1. YIr/ZnTe (110) metal-semiconductor junction: ML-DFT-r2SCAN interface energy -0.29 J/m²